Surrogate-model predictions for known or invented materials

compound, symmetry, method, shear modulus [GPa]
La4Cu4SiIr6, P-3m1, ML-DFT (r2SCAN), 39.7